ML-r2SCAN predicts that Sc in Ni at 650 K has a grain boundary segregation free energy of -0.93 eV.